Estimates, from a fitted model

Columns: ML-estimated band gap [eV]; ML-estimated high-frequency dielectric constant; ML-estimated Debye temperature [K]
TaSi3AgSe2S13 1.9, 5.2, 209
Rb₀.₃Tl₂.₇TaSe₄ 1.8, 6.9, 107
Fe0.75Cd0.25O 1.6, 5.5, 393
Eu₀.₉₄Sr₀.₀₆Cu₂SnSe₄ 1.6, 8.8, 202
YMnSeO 1.8, 6.1, 295
ordered La₂S₂.₈Te₀.₂ 2.5, 6.9, 274
AlAs₀.₈P₀.₂ 2.1, 7.9, 405
SrV₀.₀₆Cu₂B₁.₉₄O₆ 2.4, 3.27, 368